Surrogate-model predictions

{"compound": "monoclinic HfO2", "system": "interstitial F directly beside Be on the Hf sublattice", "method": "ML-estimated HSE06", "pair binding energy (Be_Hf(0) + F_i(-1) → Be_Hf–F_i(-1)) [eV]": 1.98}
{"compound": "silicon", "system": "O in place of one Si atom next to interstitial Mn", "method": "estimated HSE06", "remark": "shallow levels aren't counted", "0/-1 thermodynamic level (from VBM) [eV]": 1.1}